# Properties predicted by machine learning (not calculations)

Calculations on the Mg7Au2Sn (001) surface (space group I4/mmm, No. 139) with ML-RPBE yield an adsorption energy of H by RPBE of 0.1 eV.

Calculations on the ScGaO3 (13-1) surface (space group C2/m, No. 12) with an ML model of the study of adsorption in HSE06+D4 (starting from r2SCAN's structures) yield an adsorption energy of O by HSE06+D4 of 3.1 eV.

With an ML model of the study of adsorption in HSE06+D4 (starting from r2SCAN's structures), we obtain for the AgLa2FeO6 (0001) surface (space group R-3, No. 148) an adsorption energy of H by HSE06+D4 of -2.1 eV.

Calculations on the (001) surface of BaLaAg2 (space group Pmma) with ML-RPBE yield an adsorption energy of CO by RPBE of -0.9 eV.

With ML-r²SCAN, we obtain for the Ca3La3Mg18Si6B2 (001) surface (space group I4/mmm, No. 139) an adsorption energy of S by r2SCAN of -2.8 eV.

Calculations on the MgPd12In3 (101) surface (space group P4/mmm, No. 123) with ML-RPBE yield an adsorption energy of OH by RPBE of 0.3 eV.

Calculations on the Nb6ZnCu2Mo3 (0001) surface (space group P3m1, No. 156) with an ML model of the study of adsorption in HSE06 (starting from r2SCAN+rVV10's structures) yield an adsorption energy of C by HSE06 of 2.1 eV.

Calculations on the LaCuSn2 (130) surface (space group Cmcm, No. 63) with ML-r²SCAN yield an adsorption energy of N by r2SCAN of -0.1 eV.